| compound | space group | system | theory | remark | result |
|---|---|---|---|---|---|
| rhombohedral gallium trifluoride(11-20) slab | - | - | ML-r2SCAN+rVV10 | - | surface energy per unit area 1.01 J/m² |
| YB12 in contact with Si(110) | - | - | ML-r2SCAN | - | interfacial energy per unit area (γ_int) 1.37 J/m² |
| CuVS2 | P63/mmc | (21-30) surface | ML-r2SCAN | - | ionization energy 5.18 eV |
| ZnGa2Se4 | Fd-3m | - | ML-r2SCAN+rVV10 | - | formation energy per atom -0.64 eV atom⁻¹ |
| a-As20Ge37S43 | - | - | ML-HSE06 | a learned potential made the glass | estimated bandgap without tail states 2.04 eV |
| AuOF | R-3 | sulfur dopant on a fluorine site (S_F) | ML-r2SCAN with HSE06 band edges | further charges may be stable | acceptor ionization energy (-1/0) 2.94 eV |
| Cu2CdSiTe2S2 | Fmm2 | phosphorus dopant on a sulfur site (P_S), at the allowed chemical potentials that minimize its formation energy | ML-r2SCAN with HSE06 band edges | further charges may be stable | energy of defect formation with the Fermi level at the gap centre 0.64 eV |
| stannous oxide (SnO) | C2/c | - | ML-r2SCAN+U | - | average linear thermal expansion coefficient at room temperature 16.3 ×10⁻⁶ K⁻¹ |
| Ti2AlN(0001) (P63/mmc)/CaZn2As2(10-11) (P-3m1) stack | - | - | ML-r2SCAN+rVV10 with HSE06 band edges | this method failed a lab check | Schottky barrier height for electrons 0.40 eV |
| Sr2Yb2W5O20 | P-1 | - | ML-HSE06 | - | static k value 13.1 |
| CdO(100) (Fm-3m)/Al2O3(11-23) (R-3c) stack | - | - | ML-r2SCAN+rVV10 | this method failed a lab check | work per unit area to separate the interface into two free surfaces 1.81 J/m² |
| SrCa3Hg2O6 | Cc | - | ML-HSE06 | - | estimated bandgap 3.58 eV |
| pyrite-type platinum diarsenide | - | tin dopant on an arsenic site (Sn_As) | ML-HSE06 | further charges may be stable | acceptor ionization energy (-1/0) 0.00 eV |
| K3Pd8Hg(0001) slab | P3m1 | - | ML-r2SCAN | - | work function φ 2.42 eV |
| LaAu2Pd | Cmcm | - | ML-r2SCAN | - | average linear thermal expansion coefficient at room temperature 15.1 ×10⁻⁶ K⁻¹ |
| ML InSe in contact with graphite | - | - | ML-r2SCAN+rVV10 with HSE06 band edges | this method failed a lab check | Schottky barrier height for electrons 0.45 eV |